Ga2GeSe (I-42d), (110) facet by ML-RPBE -> E_ads of OH (RPBE) -0.04 eV
CrPd (Cm), (001) facet by ML-r²SCAN -> ΔE_H* (r2SCAN) -0.49 eV
LaScPd2Ge2 (P-3m1), (01-11) surface by ML-RPBE -> ΔE_O (RPBE) -1.57 eV
Zr2MgCl (P63/mmc), (10-10) surface by an ML model of the study of adsorption in HSE06 (starting from r2SCAN's structures) -> HSE06 ΔE_ads(S) -3.05 eV
LuSbO4 (I4_1/amd), (110) facet by ML-RPBE -> E_ads of CO (RPBE) -0.40 eV
Sc6Pd16In7 (Fm-3m), (110) facet by ML-RPBE -> ΔE_H (RPBE) -0.56 eV
Tb2Mg (I4/mmm), (001) facet by an ML model of the study of adsorption in HSE06+D4 (starting from r2SCAN's structures) -> H* adsorption energy ΔE_ads (hybrid DFT, HSE06+D4) -0.97 eV
ZrTi2Ru3 (P4/mmm), (103) facet by ML-r²SCAN -> ΔE_F* (r2SCAN) -2.37 eV
ScAl5In3Pd11Pt6 (Immm), (103) surface by an ML model of the study of adsorption in HSE06+D4 (starting from r2SCAN's structures) -> ΔE_ads(OH) at the HSE06-D4 level -1.17 eV
SrMoON2 (Pmc2_1), (100) facet by ML-RPBE -> ΔE_S (RPBE) -0.39 eV
Mg3Pd12Sb (P4/mmm), (113) facet by ML-RPBE -> ΔE_C (RPBE) 2.23 eV
Zr6Rh7Ti16 (Fm-3m), (111) facet by ML-r²SCAN -> ΔE_H* (r2SCAN) -1.37 eV